Learned estimates of DFT results for known or invented materials (not simulated directly):

We ran ML-r2SCAN+rVV10 on the (100) surface of La$_2$TiO$_4$Cl$_2$ (space group Cmmm) and found that its IP is 7.53 eV.

We ran ML-r2SCAN+rVV10 with HSE06 band edges on Be(0001) on Ti-ended PbTiO3(100) (tetragonal perovskite structure) and found that its Schottky barrier height for electrons is 0.84 eV.

We ran ML-r²SCAN on Ba$_2$Sr$_2$Ge$_3$Se$_{10}$ (space group C222$_1$) and found that its static ε$_r$ is 13.6.

When the (001) surface of HfO(SO$_4$) (space group P4/n) is calculated with ML-r2SCAN+U, the γ$_{surf}$ is 0.55 J/m2.

When amorphous SiO$_2$-B$_2$O$_3$-Al$_2$O$_3$-TiO$_2$ (molar ratio 67.5:13.9:6.6:12) is calculated with ML-r2SCAN+rVV10 (remark: a learned potential made the glass), the Young modulus is 56 GPa.

We ran ML-HSE06 + SOC on the junction between In$_x$Ga$_{1-x}$As (x = 0.3125) and Al$_x$Ga$_{1-x}$Sb (x = 0.25) (substrate: GaAs(110)) (remark: this method failed a lab check) and found that its VBO (In$_{0.3125}$Ga$_{0.6875}$As − Al$_{0.25}$Ga$_{0.75}$Sb) is -0.90 eV.

We ran ML-r2SCAN+rVV10 on Fm-3m InTe(111) on Pnma Co2Si(001) (remark: this method failed a lab check) and found that its ideal work of separation is 1.88 J/m2.

When amorphous Al$_{0.91}$Zr$_{0.09}$O$_{0.89}$N$_{0.44}$ is calculated with ML-r²SCAN (remark: a learned potential made the glass), the dielectric constant κ (static) is 10.6.

We ran ML-HSE06 on Ti$_3$Cd$_4$In$_8$IrO$_{24}$ (space group R3) and found that its predicted band gap is 1.96 eV.

We ran ML-r²SCAN on the (111) surface of VNiZn (space group Cmcm) and found that its γ$_{surf}$ is 2.12 J/m2.

When Pd$_{21}$PtGe$_8$Te$_6$ (space group Cm) is calculated with ML-r²SCAN, the plasma frequency is 2.81 eV.

When the junction between β-AlIn$_x$Ga$_{1-x}$O$_3$ (x = 0.25) and β-Al$_{0.25}$In$_{0.5}$Ga$_{1.25}$O$_3$ (substrate: β-AlGaO$_3$($\bar{2}$01)) is calculated with an ML model of a dielectric-dependent hybrid + SOC (remark: this method failed a lab check), the VBO (β-AlIn$_{0.25}$Ga$_{0.75}$O$_3$ − β-Al$_{0.25}$In$_{0.5}$Ga$_{1.25}$O$_3$) is -0.45 eV.

When crystalline Nb$_3$Ta/amorphous HfO$_2$ is calculated with ML-r²SCAN (remark: a learned potential made the glass), the work of separation W$_{sep}$ without relaxation is 3.03 J/m2.

When CaCdCuO$_2$F$_2$ (space group Cmmm) is calculated with ML-HSE06, the optical permittivity ε$_{opt}$ is 3.36.

When the (100) surface of AuAl$_5$Si$_4$ (space group I4/mmm) is calculated with ML-r²SCAN, the ΔE$_{ads}$(CO) at the r²SCAN level is -0.76 eV.

When the (110) surface of RhGe (space group P2$_1$3) is calculated with ML-r²SCAN, the γ$_{surf}$ is 1.22 J/m2.

When a neutral V$_{\mathrm{O}}$ center in YLuO$_3$ (space group Ibca) (O-rich) is calculated with ML-r²SCAN, the energy of formation is 7.03 eV.

We ran ML-r2SCAN+rVV10 on amorphous As26Se53S21 (remark: a learned potential made the glass) and found that its Young modulus is 13.0 GPa.

When V4Hf3 (space group C2/m) is calculated with ML-r²SCAN, the intrinsic resistivity at 300 K is 126 uOhm cm.

When LaMn6Al6 (space group Imm2) is calculated with ML-r²SCAN, the formation energy from the elements is -0.27 eV/atom.

When the (111) surface of IrAg (space group Cmmm) is calculated with an ML model of the study of adsorption in HSE06 (starting from r2SCAN's structures), the E$_{ads}$(H) from HSE06 is -0.63 eV.

We ran ML-r2SCAN+U and HSE06 on CdTiO$_3$ (space group C2/c) and found that its optical permittivity ε$_{opt}$ is 4.18.

When the (Cu_Ni + Ni_Cu) defect complex in CuNiSe$_3$ (space group C2/m) (charge: 0) is calculated with ML-r²SCAN, the energy cost of swapping two nearby atoms is 0.36 eV.

When the (114) surface of HfCo$_2$Si$_3$ (space group I4/mmm) is calculated with ML-RPBE, the H adsorption energy (RPBE) is -0.73 eV.

When BaCu$_3$O$_4$ (space group Cmmm) is calculated with ML-r²SCAN (remark: without LO-TO splitting), the top zone-centre optical mode is 609 cm-1.

When Cd$_{24}$Ni$_7$CrO$_{32}$ (space group Cm) is calculated with ML-r²SCAN, the bulk modulus B is 126 GPa.

When amorphous SiO$_2$-La$_2$O$_3$-Ta$_2$O$_5$ (molar ratio 69.3:26.1:4.6) is calculated with ML-r²SCAN (remark: a learned potential made the glass), the dielectric constant κ (static) is 12.4.

When amorphous Ge$_{35}$S$_{33}$Si$_{19}$Sb$_{13}$ is calculated with an ML model of a learned potential, the mass per unit volume is 3.53 g/cm³.

When Ag2Rh3O8 (space group Cmm2) is calculated with ML-r2SCAN+rVV10, the plasma frequency is 1.29 eV.

When WRe3C2 (space group P3m1) is calculated with ML-r2SCAN, from the Fermi surface, the average Drude plasma frequency is 4.15 eV.

When a film of cubic CdSe (100) on Ni (100) is calculated with ML-r2SCAN+rVV10 (remark: this method failed a lab check), the ideal work of separation is 2.56 J/m2.

When La$_4$Cu$_4$O$_4$Se$_3$Te (space group P$\bar{1}$) is calculated with ML-r²SCAN, the static ε$_r$ is 19.8.